Machine-learning estimates, not calculations

compound; method; remark; W_sep [J/m²]
Fm-3m Rh2P (111) on an I4_1md NbP (101) substrate; estimated r2SCAN+rVV10; -; 2.9
Li (110)/rock salt-structured LiCl (110); estimated r2SCAN+rVV10; this method failed a lab check: a work of adhesion's change between two substrates; 0.54
Im-3m Ta (110) on a P4/mmm CuAu (101) substrate; estimated r2SCAN+rVV10; -; 3.94
Fm-3m NiSi2 (111) on a R-3m LaCuO2 (11-20) substrate; estimated r2SCAN+rVV10; this method failed a lab check: work of separation; 1.22
Fd-3m TiW(110) [bcc (110)] on Pm-3m VIr3(110); estimated r2SCAN+rVV10; -; 5.76
I4/mcm RbN3 (100) on an Immm Li2PdO2 (001) substrate; estimated r2SCAN+rVV10; -; 0.53
P63/mmc BaAgP(0001) on Fm-3m Na2Te(111); estimated r2SCAN+rVV10; -; 0.93
TiAl (101)/Ga2O3 (0001) (corundum type); estimated r2SCAN+rVV10; this method failed a lab check: a work of adhesion's change between two substrates; 2.04
Na (110)/tugarinovite-structured MoO2 (100); estimated r2SCAN+rVV10; this method has passed no lab check, and failed one on pairs that react; 1.35
R-3m KSmS2(0001) on Fm-3m Cs2ZrCl6(111); estimated r2SCAN+rVV10; -; 0.27
P-62m Pt2Ge (10-10) on a P6_3/mmc Ru (0001) substrate; estimated r2SCAN+rVV10; -; 3.85
I4/mcm Ta5Si3 (110) on a Pm-3m Sr3BiN (110) substrate; estimated r2SCAN+rVV10; this method failed a lab check: work of separation; 1.86
Fm-3m Rb2S (110) on a R-3 ZnSnF6 (01-12) substrate; estimated r2SCAN+rVV10; -; 0.65
Fm-3m Ag (100) on an I4/mmm CsAuCl3 (112) substrate; estimated r2SCAN+rVV10; this method failed a lab check: work of separation; 0.91
I4/m Ti5Te4 (110) on a P6_3/mmc TlInS2 (10-10) substrate; estimated r2SCAN+rVV10; this method failed a lab check: work of separation; 0.59
I-42d CaGeN2 (001) on a Fd-3m MgIn2S4 (100) substrate; estimated r2SCAN+rVV10; -; 1.89